{"compound": "a-Sn0.83Sr0.09Y0.08O1.87", "method": "ML-HSE", "remark": "a learned potential made the glass", "predicted bandgap energy with band tails included [eV]": 3.58}
{"compound": "a-Ge0.06As0.23Te0.58Se0.13", "method": "ML-r2SCAN+D3", "remark": "a learned potential made the glass", "predicted electronic gap not counting tail states [eV]": 1.06}
{"compound": "a-Si0.62Al0.25Y0.13O1.81", "method": "ML-HSE", "remark": "a learned potential made the glass", "predicted bandgap energy with band tails included [eV]": 5.84}
{"compound": "a-Si0.76Ti0.24O2", "method": "ML-HSE", "remark": "a learned potential made the glass", "predicted bandgap energy with band tails included [eV]": 5.01}